Estimates for ideal, clean interfaces

ML-estimated r²SCAN+rVV10 run on Fm-3m Al(111) on Fm-3m NaBr(110) (remark: this method failed a lab check: work of separation) finished: work per unit area to separate the interface into two free surfaces = 0.3 J/m^2
ML-estimated r²SCAN+rVV10 run on TaO2(100) grown on rock-salt NbN(100) finished: work per unit area to separate the interface into two free surfaces = 1.3 J/m^2
ML-estimated r²SCAN+rVV10 run on BaPdS2(110) grown on SrN6(001) finished: work per unit area to separate the interface into two free surfaces = 0.3 J/m^2
ML-estimated r²SCAN+rVV10 run on Pm-3m YPd3(111) on P63/mmc K3Sb(0001) (remark: this method failed a lab check: work of separation) finished: work per unit area to separate the interface into two free surfaces = 1.2 J/m^2
ML-estimated r²SCAN+rVV10 run on NbSe3(001) grown on Hf3Ge2(110) finished: work per unit area to separate the interface into two free surfaces = 2.7 J/m^2
ML-estimated r²SCAN+rVV10 run on MoGe2(100) grown on YbPd(111) finished: work per unit area to separate the interface into two free surfaces = 2.7 J/m^2
ML-estimated r²SCAN+rVV10 run on C2/c LaNbO4(110) on P43212 ZnP2(001) finished: work per unit area to separate the interface into two free surfaces = 0.7 J/m^2
ML-estimated r²SCAN+rVV10 run on Pm-3m AuZn(110) on R-3m As(0001) finished: work per unit area to separate the interface into two free surfaces = 0.8 J/m^2
ML-estimated r²SCAN+rVV10 run on CsPbF3(110) grown on AgBr(100) finished: work per unit area to separate the interface into two free surfaces = 0.4 J/m^2
ML-estimated r²SCAN+rVV10 run on Pmmn Ag3Sn(001) on Cmcm ZrGe2(010) finished: work per unit area to separate the interface into two free surfaces = 1.8 J/m^2
ML-estimated r²SCAN+rVV10 run on Ga(100) grown on V2GaC(0001) finished: work per unit area to separate the interface into two free surfaces = 3.8 J/m^2
ML-estimated r²SCAN+rVV10 run on Ta(100) grown on LiC(101) (remark: this method failed a lab check: work of separation) finished: work per unit area to separate the interface into two free surfaces = 2.6 J/m^2
ML-estimated r²SCAN+rVV10 run on V8N(110) grown on NiB(110) finished: work per unit area to separate the interface into two free surfaces = 6.1 J/m^2
ML-estimated r²SCAN+rVV10 run on ZnO(11-20) grown on KGa3(112) finished: work per unit area to separate the interface into two free surfaces = 1 J/m^2
ML-estimated r²SCAN+rVV10 run on HfB2(10-11) grown on Ti6O(0001) finished: work per unit area to separate the interface into two free surfaces = 4.7 J/m^2
ML-estimated r²SCAN+rVV10 run on Os(0001)–AlN(10−10) interface (remark: this method failed its lab check) finished: reversible work per unit area to separate the interface into two free surfaces = 3 J/m^2
ML-estimated r²SCAN+rVV10 run on AlB2(0001) grown on CaH2(011) (remark: this method failed a lab check: work of separation) finished: work per unit area to separate the interface into two free surfaces = 1.1 J/m^2
ML-estimated r²SCAN+rVV10 run on TiRu(100) grown on SrS2(001) (remark: this method failed a lab check: work of separation) finished: work per unit area to separate the interface into two free surfaces = 3.2 J/m^2
ML-estimated r²SCAN+rVV10 run on Co2Si(100) grown on β-Co(110) finished: work per unit area to separate the interface into two free surfaces = 5 J/m^2
ML-estimated r²SCAN+rVV10 run on B13C2(0001) grown on Hf2N2S(0001) (remark: this method failed a lab check: work of separation) finished: work per unit area to separate the interface into two free surfaces = 2.7 J/m^2
ML-estimated r²SCAN+rVV10 run on C2/m TaAs2(10-1) on P42/mnm TaO2(110) finished: work per unit area to separate the interface into two free surfaces = 1.1 J/m^2
ML-estimated r²SCAN+rVV10 run on PdHg(101) grown on RbN3(100) (remark: this method failed a lab check: work of separation) finished: work per unit area to separate the interface into two free surfaces = 0.4 J/m^2
ML-estimated r²SCAN+rVV10 run on Mo3Si(111) grown on Hf(0001) finished: work per unit area to separate the interface into two free surfaces = 4.5 J/m^2
ML-estimated r²SCAN+rVV10 run on SrMg(111) grown on Lu(0001) finished: work per unit area to separate the interface into two free surfaces = 1.8 J/m^2
ML-estimated r²SCAN+rVV10 run on tetragonal BaTiO3(100) grown on Sr2TiO4(001) finished: work per unit area to separate the interface into two free surfaces = 3 J/m^2
ML-estimated r²SCAN+rVV10 run on Fm-3m Pd(100) on Pmmn Cu3Sn(001) finished: work per unit area to separate the interface into two free surfaces = 3.5 J/m^2
ML-estimated r²SCAN+rVV10 run on Pb(111)–Sr2TiO4(001) interface (remark: this method failed a lab check: a work of adhesion's change between two substrates) finished: reversible work per unit area to separate the interface into two free surfaces = 0.5 J/m^2
ML-estimated r²SCAN+rVV10 run on Au(110) grown on Sc2S3(001) (remark: this method failed a lab check: work of separation) finished: work per unit area to separate the interface into two free surfaces = 1.1 J/m^2
ML-estimated r²SCAN+rVV10 run on CuAu(001) grown on PrOI(001) (remark: this method failed a lab check: work of separation) finished: work per unit area to separate the interface into two free surfaces = 0.5 J/m^2
ML-estimated r²SCAN+rVV10 run on R-3m PdCoO2(01-12) on Pnma Cr3C2(101) finished: work per unit area to separate the interface into two free surfaces = 3.3 J/m^2
ML-estimated r²SCAN+rVV10 run on I4/mmm KAgO(110) on P-6m2 InSe(0001) finished: work per unit area to separate the interface into two free surfaces = 0.3 J/m^2
ML-estimated r²SCAN+rVV10 run on HfB2(10-11) grown on ZnTe(110) (remark: this method failed a lab check: work of separation) finished: work per unit area to separate the interface into two free surfaces = 1.2 J/m^2